Surrogate-model predictions

| crystal | symmetry | system | theory | remark | result |
|---|---|---|---|---|---|
| monoclinic ZrO2 | - | complex formed by Na at an interstitial site and a F dopant on an O site | ML-estimated HSE06 | shallow levels aren't counted | (0/+2) charge transition level above the VBM 4.81 eV |
| zincblende GaAs | F-43m | complex formed by Cr at an interstitial site and a Zn dopant on a Ga site | ML-predicted HSE06 | - | binding energy (Fermi energy at mid-gap, > 0 is attractive) 0.51 eV |